Cl6CoHf (#163) | ML-HSE06+D3 | lead of parallel spins over the best other order 1 meV per magnetic atom
CCr2LiMn (#123) | ML-r²SCAN | reflectance (650 nm) 48.0 %
Au4GaSb (#2) | ML-r²SCAN | states at Fermi level 0.319 per eV per atom
AlGaK2S4 (#2) | ML-r²SCAN | distance to the next valence band 0.092 eV
Ba6Ca4F10O5Se10Sr10 (#2) | ML-r²SCAN and HSE06 | ionic permittivity 9.5
As5Li11Zr (#137) | ML-r²SCAN + SOC | conduction spin splitting 0.0 meV
HfLi3N3Sr (#148) | ML-r²SCAN | bulk over shear modulus 1.34
Ba2Ho2Pt (#119) | ML-r²SCAN | universal anisotropy index 0.46
AuMo (#227) | ML-r²SCAN | size of the spin polarisation at Fermi level 1.9 %
NaLuS2(0001) [R-3m] on top of Ba2SnO4(001) [I4/mmm], coincidence cell 2 | ML-r²SCAN+rVV10 | interface dipole -0.56 eV
YNi2Pd (R-3m) | ML-r²SCAN | elastic constant (C44) 51.1 GPa
Al2VBr8 (Fmmm) | ML-r²SCAN+U+rVV10 | largest spin moment within a sphere 2.60 μB